These calculated values have been blurred a little, so none is exact.

Approximate HSE puts the binding energy of the complex for Fermi energy at the conduction band edge (positive = bound) for a nearest-neighbor P_Si–P_Si pair in sinoite (Si2N2O) (remark: some electrons of P_Si–P_Si(-4) may be the host's own; P_Si–P_Si(-4) may not be converged; some electrons of P_Si(-3) may be the host's own) at about -1.44 eV.
The approximate r²SCAN result for the impurity segregation energy (interface minus bulk GaAs) of Si in place of Al or Ga at the interface of Al0.5Ga0.5As on GaAs(001) (0.78×10¹⁴ per cm²) is about -0.04 eV.
In the approximate r2SCAN+rVV10 with HSE06 band edges description of the W(110)/CdF2(110) interface, the Schottky barrier height for electrons is about -0.18 eV.
Evaluating the valence-band edge of InP above that of In0.5Al0.5As0.5625P0.4375 for the InP/In0.5Al0.5As0.5625P0.4375 interface grown on InP(001) with approximate HSE06 + SOC gives -0.05 eV.
The approximate r2SCAN+rVV10 with HSE06 band edges data give the Schottky barrier height for electrons for a film of Y2BiO2(101) [I4/mmm] on BaSi2O5(100) [Pnma] (remark: this method failed a lab check: a barrier's change between two metals on one substrate) as 1.14 eV.
